Values estimated by a neural network

With ML-r2SCAN, we obtain for the (0001) surface of Mg3O2S (space group P3) an E<sub>surf</sub> of 1.09 J/m^2.
With ML-r2SCAN, we obtain for the CdAlI<sub>4</sub> (001) surface (space group P-1) an E<sub>surf</sub> of 0.03 J/m^2.
Calculations on the (10-14) surface of Ba4Ag3B20 (space group R3c) with ML-r2SCAN yield an E<sub>surf</sub> of 1.19 J/m^2.
Calculations on the Th<sub>3</sub>N<sub>4</sub> (10-11) surface (space group P31c) with ML-r2SCAN yield an E<sub>surf</sub> of 1.32 J/m^2.
With ML-r2SCAN, we obtain for the Hf<sub>6</sub>CoGa<sub>2</sub> (11-20) surface (space group P-62m) an E<sub>surf</sub> of 1.95 J/m^2.
Calculations on the Cs<sub>2</sub>Cu<sub>3</sub>VF<sub>12</sub> (100) surface (space group C2/m) with ML-r2SCAN+U yield an E<sub>surf</sub> of 0.28 J/m^2.
Calculations on the Sr<sub>16</sub>Si<sub>3</sub>RuS<sub>12</sub> (310) surface (space group Pm-3m) with ML-r2SCAN yield an E<sub>surf</sub> of 0.62 J/m^2.
With ML-r2SCAN+rVV10, we obtain for the MnO (11-20) surface (space group R3m) an E<sub>surf</sub> of 1.26 J/m^2.
With ML-r2SCAN+rVV10, we obtain for the PtBaI<sub>2</sub> (100) surface (space group P2<sub>1</sub>/m) an E<sub>surf</sub> of 0.23 J/m^2.
Calculations on the (-111) surface of As2TeS2 (space group P-1) with ML-r2SCAN yield an E<sub>surf</sub> of 0.14 J/m^2.
With ML-r2SCAN, we obtain for the Sr<sub>2</sub>Ni<sub>17</sub> (11-20) surface (space group R-3m) an E<sub>surf</sub> of 1.69 J/m^2.
Calculations on the (100) surface of Al3Sn3As3Ru2O18 (space group P4/nmm) with ML-r2SCAN+rVV10 yield an E<sub>surf</sub> of 1.03 J/m^2.